According to ML-HSE06 hybrid DFT, GaGd₄CsO₈ (Cmmm) has a predicted band gap of 4.73 eV.
At the ML-HSE06 hybrid DFT level, BiSrNaO₃ (P2₁/c) shows a predicted band gap of 3.66 eV.